{"formula": "ordered SrSn0.5Ge0.5As2", "sg": "#15", "xc": "ML-r2SCAN", "G [GPa]": 21.8}